Estimated by a model fitted to DFT

surrogate r2SCAN run on ZrO2, Ge interstitial carrying total charge -2, monoclinic finished: migration barrier = 1.87 eV
ML-estimated HSE06 run on HfO2 [Pca21], Mn on interstitial sites in the +2 charge state, polar orthorhombic finished: migration barrier = 2.82 eV